formula & space group & method & result \\
\hline
Pd$_{5}$ScBi & Pc & ML-DFT-r2SCAN & interband ε2 (0.5 eV) 59 \\
Ga$_{2}$Fe$_{6}$Co$_{10}$AgPt & R$\bar{3}$m & ML-DFT-r2SCAN & wavelength (dip in reflectance) 466 nm \\
MgW2Si4O12 & C2 & ML-r2SCAN+U and HSE06 & elastic constant (C33) 206 GPa \\
ZrScPt$_{22}$ & I4/mcm & ML-DFT-r2SCAN & volume 15.6 Å³ per atom \\